Estimated by a model fitted to DFT

- Y2C(0001) (R-3m) on LaAlO3(0001) (R-3c): ML-predicted r2SCAN+rVV10 (remark: this method failed a lab check: work of separation) work of interfacial separation 1.31 J/m^2
- IrO2(110) (P42/mnm) on TbAs(100) (Fm-3m): ML-predicted r2SCAN+rVV10 work of interfacial separation 2.66 J/m^2